{"compound": "Ag(110)–ML InSe interface", "method": "ML-r2SCAN+rVV10 with HSE06 band edges", "remark": "this method failed a lab check", "electron barrier [eV]": 0.10}